Output of a DFT surrogate.

We ran ML-r2SCAN+U on tetragonal F4 Ni3 O2 (P4_2/mnm, #136) and found that its formation energy from the elements is -1.68 eV/atom.

We ran ML-r2SCAN on Sm3Ta9Zn6W (I212121) and found that its formation energy from the elements is -0.06 eV/atom.

When triclinic In3 Mg2 Zn4 (P-1, #2) is calculated with ML-r2SCAN, the formation energy from the elements is 0.00 eV/atom.

When SrZn2Bi2 (P-3m1) is calculated with ML-r2SCAN+rVV10, the formation energy from the elements is -0.42 eV/atom.

We ran ML-r2SCAN+rVV10 on monoclinic Mn1 Pd1 Sr4 (C2/m, #12) and found that its formation energy from the elements is -0.14 eV/atom.

When Ir4CuAu3 (I4/mmm) is calculated with ML-r2SCAN, the formation energy from the elements is 0.21 eV/atom.

We ran ML-r2SCAN on trigonal Ca1 Cd8 Mg7 O16 (P-3, #147) and found that its formation energy from the elements is -2.09 eV/atom.

When rhombohedral C2 Mn1 O6 Sr1 (R32, #155) is calculated with ML-r2SCAN+U, the formation energy from the elements is -2.20 eV/atom.